Sn3B3O7H (Pna21) by ML-r²SCAN+SOC => conduction-band spin splitting Δc 6 meV
rhombohedral ZrSc3Li3S8 (No. 166) by ML-r²SCAN+SOC => conduction-band spin splitting Δc 0 meV
monoclinic Pb14H11NO (No. 4) by ML-r²SCAN+SOC => conduction-band spin splitting Δc 52 meV
TlAlP2 (R3m) by ML-r²SCAN+SOC => conduction-band spin splitting Δc 0 meV
triclinic SrTe4Br6 (No. 2) by ML-r²SCAN+SOC => conduction-band spin splitting Δc 0 meV
monoclinic W2TiO8 (No. 12) by ML-r²SCAN+SOC => conduction-band spin splitting Δc 0 meV
Sr9TeW2O18 (C2/c) by ML-r²SCAN+SOC => conduction-band spin splitting Δc 0 meV
monoclinic RhLi4SbO6 (No. 5) by ML-r²SCAN+SOC => conduction-band spin splitting Δc 5 meV
rhombohedral C11H8CdClGe3S (No. 146) by ML-r²SCAN+SOC => conduction-band spin splitting Δc 0 meV
hexagonal ZnPb4F10 (No. 186) by ML-r²SCAN+SOC => conduction-band spin splitting Δc 7 meV
orthorhombic AgAsO3 (No. 19) by ML-r²SCAN+SOC => conduction-band spin splitting Δc 0 meV
AgTlThS3 (Fdd2) by ML-r²SCAN+SOC => conduction-band spin splitting Δc 21 meV
monoclinic Zn4P2O7 (No. 15) by ML-r²SCAN+SOC => conduction-band spin splitting Δc 0 meV
monoclinic C4H4BaS6 (No. 14) by ML-r²SCAN+SOC => conduction-band spin splitting Δc 0 meV
BH6BeCl3Sb (Pc) by ML-r²SCAN+SOC => conduction-band spin splitting Δc 14 meV
cubic SnCaCs2I6 (No. 225) by ML-r²SCAN+SOC => conduction-band spin splitting Δc 0 meV